Estimates, from a fitted model

ML-estimated energy gap [eV]
Cu3ZrLiTe4: 1.7
Nb3CsTe2S12: 1.6
Te2W3Se7Br10: 1.5
VMnRuO5: 1.1
Li8SiS6: 4.1
Tl2Sb2Te3O: 0.51
BaSe0.81Te0.19: 3.2
TbV1.88P0.12BiO8: 2.7